These calculated values have been blurred a little, so none is exact

N migration by the vacancy mechanism in HfO2 [Pca21] (polar orthorhombic, on O's site, paired with a vacancy of O, charge +1) was studied in approximate DFT (r2SCAN), where its migration energy barrier along the [0 0 1] direction equals 1.16 eV.
V_Mg-mediated Be_Mg diffusion in MgO (q=-2) was studied in approximate DFT (r2SCAN), where its ΔE_m for 3D migration equals 2.16 eV.
Within approximate DFT (r2SCAN), V_Al-mediated Ge_Al diffusion in AlAs (q=-2) is found to have a ΔE_m for 3D migration of 1.55 eV.
Within approximate DFT (r2SCAN), Ru migration by the interstitial mechanism in ZnTe [F-43m] (zinc-blende, charge 0, unpaired electrons: 2) (remark: The search reached its limit of time before it had tried every likely hop, so a lower path is likelier than usual) is found to have a ΔE_m for 3D migration of 0.92 eV.